Q: What does ML-r²SCAN give for a neutral Bi vacancy in Ba5AgBi3 (space group P63/mcm) (Bi-rich)?
A: The defect formation energy is 3.17 eV.

Task: estimate the ML-r²SCAN result for a neutral vacancy on the N sublattice (V_N) in ordered In0.8Al0.2N (space group P2_1, No. 4) (N-rich regime).
Answer: defect formation energy 0.85 eV

Task: estimate the ML-r²SCAN result for a neutral vacancy on the S sublattice (V_S) in Ba2IrS6 (space group Fm-3m, No. 225) (S-rich regime).
Answer: defect formation energy -0.01 eV

Task: estimate the ML-r²SCAN result for a neutral vacancy on the O sublattice (V_O) in ordered Mg0.25Zn0.75O (space group P3m1, No. 156) (O-rich regime).
Answer: defect formation energy 4.29 eV

Q: What does ML-r²SCAN give for a neutral vacancy on the Cu sublattice (V_Cu) in ZnCu2 (space group P6_3/mmc, No. 194) (Cu-rich regime)?
A: The defect formation energy is 0.71 eV.

Task: estimate the ML-r²SCAN result for a neutral vacancy on the Zn sublattice (V_Zn) in YCu4Zn2 (space group I4/mmm, No. 139) (Zn-rich regime).
Answer: defect formation energy 1.34 eV

Task: estimate the ML-r2SCAN+rVV10 result for a neutral vacancy on the Ag sublattice (v_Ag) in Cs12Ag5CuGeV5Te5S19 (space group P1, No. 1) (Ag-rich regime).
Answer: defect formation energy 1.10 eV

Q: What does ML-r2SCAN+rVV10 give for a neutral vacancy on the Se sublattice (V_Se) in YSn2Cu2O4Se2 (space group I4/mmm, No. 139) (Se-rich regime)?
A: The defect formation energy is 1.97 eV.

Task: estimate the ML-r2SCAN+rVV10 result for a neutral Mg vacancy in MgSe2 (space group Pa-3) (Mg-rich).
Answer: defect formation energy 5.00 eV

Q: What does ML-r²SCAN give for a neutral As vacancy in CsCo2As2 (space group P-3m1) (As-rich)?
A: The defect formation energy is 2.82 eV.

Q: What does ML-r²SCAN give for a neutral vacancy on the Ag sublattice (V_Ag) in Ag2HgGeTeS3 (space group P1, No. 1) (Ag-rich regime)?
A: The defect formation energy is 0.62 eV.

Q: What does ML-r2SCAN+rVV10 give for a neutral vacancy on the O sublattice (V_O) in C11H15NO4 (space group P2_1, No. 4) (O-rich regime)?
A: The defect formation energy is 2.42 eV.

Task: estimate the ML-r²SCAN result for a neutral vacancy on the vanadium sublattice (v_V) in V3Cr2Pd (space group P4/mmm, No. 123) (V-rich regime).
Answer: defect formation energy 2.10 eV

Task: estimate the ML-r2SCAN+rVV10 result for a neutral O vacancy in Sb2Mn3Te3O18 (space group R32) (O-rich).
Answer: defect formation energy 2.39 eV

Q: What does ML-r²SCAN give for a neutral vacancy on the O sublattice (V_O) in Na2NiSiO4 (space group Pca2_1, No. 29) (O-rich regime)?
A: The defect formation energy is 5.30 eV.

Q: What does ML-r²SCAN give for a neutral vacancy on the N sublattice (V_N) in H2MgZr2N4 (space group R-3m, No. 166) (N-rich regime)?
A: The defect formation energy is 1.81 eV.

Task: estimate the ML-r²SCAN result for a neutral vacancy on the B sublattice (V_B) in AlB7Ru2Rh10 (space group P3m1, No. 156) (B-rich regime).
Answer: defect formation energy 0.65 eV

Task: estimate the ML-r²SCAN result for a neutral vacancy on the Si sublattice (V_Si) in SrLaSi4N7 (space group P6_3mc, No. 186) (Si-rich regime).
Answer: defect formation energy 7.79 eV

Q: What does ML-r²SCAN give for a neutral vacancy on the O sublattice (V_O) in CaMo5O10 (space group P-1, No. 2) (O-rich regime)?
A: The defect formation energy is 4.70 eV.

Task: estimate the ML-r²SCAN result for a neutral S vacancy in Zn3In2S2 (space group R-3m) (S-rich).
Answer: defect formation energy 2.72 eV

Task: estimate the ML-r2SCAN+rVV10 result for a neutral As vacancy in KSbAs2 (space group P-1) (As-rich).
Answer: defect formation energy 0.93 eV

Task: estimate the ML-r²SCAN result for a neutral vacancy on the Pt sublattice (V_Pt) in HfPtSi (space group Pmmn, No. 59) (Pt-rich regime).
Answer: defect formation energy 3.00 eV

Task: estimate the ML-r²SCAN result for a neutral vacancy on the N sublattice (V_N) in KCo2N2 (space group I4/mcm, No. 140) (N-rich regime).
Answer: defect formation energy 1.76 eV

Q: What does ML-r²SCAN give for a neutral vacancy on the N sublattice (V_N) in Ti27N28 (space group P4_2mc, No. 105) (N-rich regime)?
A: The defect formation energy is 1.62 eV.

Task: estimate the ML-r²SCAN result for a neutral vacancy on the Ir sublattice (v_Ir) in VIrSn (space group F-43m, No. 216) (Ir-rich regime).
Answer: defect formation energy 3.60 eV

Task: estimate the ML-r²SCAN result for a neutral vacancy on the La sublattice (V_La) in LaAl3 (space group Pm-3m, No. 221) (La-rich regime).
Answer: defect formation energy 2.89 eV

Task: estimate the ML-r²SCAN result for a neutral S vacancy in Cu3NbS4 (space group P-43m) (S-rich).
Answer: defect formation energy 4.16 eV

Task: estimate the ML-r²SCAN result for a neutral vacancy on the O sublattice (V_O) in RbNdO2 (space group P6_3/mmc, No. 194) (O-rich regime).
Answer: defect formation energy 6.81 eV

Task: estimate the ML-r²SCAN result for a neutral Ta vacancy in Ta3LiN (space group P-4m2) (Ta-rich).
Answer: defect formation energy 2.42 eV

Q: What does ML-r²SCAN give for a neutral vacancy on the Nb sublattice (V_Nb) in Ni2NbO5 (space group P2, No. 3) (Nb-rich regime)?
A: The defect formation energy is 12.35 eV.

Q: What does ML-r²SCAN give for a neutral vacancy on the Pt sublattice (V_Pt) in Pt19Al18Si24 (space group I4/mmm, No. 139) (Pt-rich regime)?
A: The defect formation energy is 0.74 eV.